# Estimates from a network trained on simulations for possibly hypothetical materials (not simulated directly)

At the ML-HSE06 level, orthorhombic Cr$_3$VMg$_4$Ba$_4$F$_{24}$ (Cccm, no. 66) shows an estimated electronic band gap of 2.87 eV. According to ML-r2SCAN+rVV10, ML phosphorene/Mo(110) has a rigid work of separation of 4.83 J/m2. At the ML-r2SCAN level, the TiTa/a-SiO$_2$ interface (remark: a learned potential made the glass) shows an unrelaxed work of adhesion of 3.17 J/m2. At the ML-r2SCAN with HSE06 band edges level, TiPt$_8$ on top of 6H-SiC(0001) (remark: this method failed a lab check) shows a Schottky barrier Φ$_n$ of 1.73 eV.